Surrogate-model predictions for materials that may not exist (not first-principles results):

| Compound | Method | Remark | Electron tunneling barrier [eV] |
|---|---|---|---|
| B0.7Ga0.3O1.29N0.14/monolayer WS2 interface | ML-r²SCAN with hybrid band edges | a learned potential made the glass; this method failed a lab check | 1.64 |
| AlLaO3/Ga2AsSb interface | ML-r²SCAN with hybrid band edges | a learned potential made the glass; this method failed a lab check | 2.71 |
| In0.8Dy0.2O1.5/4H-SiC interface | ML-r²SCAN with hybrid band edges | a learned potential made the glass; this method failed a lab check; 4f levels left out | -1.85 |
| La0.8Sc0.2O1.09N0.27/4H-SiC interface | ML-r²SCAN with hybrid band edges | a learned potential made the glass; this method failed a lab check | -0.09 |
| amorphous Y0.6Al0.4O1.09N0.27 on 4H-SiC | ML-r²SCAN with hybrid band edges | a learned potential made the glass; this method failed a lab check | 0.32 |
| amorphous Si0.8Sc0.2O1.63N0.18 on InGaAs2 | ML-r²SCAN with hybrid band edges | a learned potential made the glass; this method failed a lab check | 4.13 |
| Nb0.9Ti0.1O2.45/4H-SiC interface | ML-r²SCAN with hybrid band edges | a learned potential made the glass; this method failed a lab check | -0.20 |
| Mg0.6Sc0.4O1.2/GaSb interface | ML-r²SCAN with hybrid band edges | a learned potential made the glass; this method failed a lab check | 2.21 |
| Tb2O3/Ge7Sn interface | ML-r²SCAN with hybrid band edges | a learned potential made the glass; this method failed a lab check; 4f levels left out | 2.77 |
| In0.6Si0.4O1.03N0.44/GaN interface | ML-r²SCAN with hybrid band edges | a learned potential made the glass; this method failed a lab check | -0.42 |
| Ga0.6Si0.4O1.24N0.31/GaN interface | ML-r²SCAN with hybrid band edges | a learned potential made the glass; this method failed a lab check | 1.48 |
| Si0.7Nb0.3O2.15/GaN interface | ML-r²SCAN with hybrid band edges | a learned potential made the glass; this method failed a lab check | 1.89 |
| Lu0.6Hf0.4O1.24N0.31/SiGe interface | ML-r²SCAN with hybrid band edges | a learned potential made the glass; this method failed a lab check | 1.87 |
| amorphous Ti0.6Zr0.4O2 on Ge | ML-r²SCAN with hybrid band edges | a learned potential made the glass; this method failed a lab check | 1.37 |
| Er0.7Dy0.3O1.09N0.27/GaN interface | ML-r²SCAN with hybrid band edges | a learned potential made the glass; this method failed a lab check; 4f levels left out | 1.06 |
| AlO1.29N0.14/InGaP2 interface | ML-r²SCAN with hybrid band edges | a learned potential made the glass; this method failed a lab check | 2.10 |
| Hf0.5B0.5O1.07N0.46/GaN interface | ML-r²SCAN with hybrid band edges | a learned potential made the glass; this method failed a lab check | 2.13 |
| Ti0.8Si0.2O1.71N0.19/In2AsP interface | ML-r²SCAN with hybrid band edges | a learned potential made the glass; this method failed a lab check | 1.76 |
| Ge0.9Al0.1O1.95/GaN interface | ML-r²SCAN with hybrid band edges | a learned potential made the glass; this method failed a lab check | 1.10 |
| Y0.9Ga0.1O1.5/monolayer MoTe2 interface | ML-r²SCAN with hybrid band edges | a learned potential made the glass; this method failed a lab check | 2.68 |
| Si0.6Hf0.4O1.45N0.36/GaN interface | ML-r²SCAN with hybrid band edges | a learned potential made the glass; this method failed a lab check | 2.65 |
| Hf0.7Sr0.3O1.7/4H-SiC interface | ML-r²SCAN with hybrid band edges | a learned potential made the glass; this method failed a lab check | 0.59 |
| NbO1.52N0.65/monolayer MoSe2 interface | ML-r²SCAN with hybrid band edges | a learned potential made the glass; this method failed a lab check | -0.32 |
| HfS1.71N0.19/GaN interface | ML-r²SCAN with hybrid band edges | a learned potential made the glass; this method failed a lab check | 0.93 |